Surrogate-model predictions for possibly hypothetical materials

Ni(111)–MoSe2 monolayer interface by ML-r2SCAN+rVV10 -> work per unit area to rigidly separate the interface 1.24 J m⁻²
yttrium sesquioxide in Ia-3, point defect Cl_O, in the growth that favours it most by ML-r2SCAN with HSE06 band edges (remark: further charges may be stable) -> E_form (E_F at midgap) -0.01 eV